Estimated by a model fitted to DFT

cubic diamond (carbon), Cl_C-P_C pair | surrogate HSE06 hybrid DFT | binding energy (positive if they attract) (between neutral defects): 2.14 eV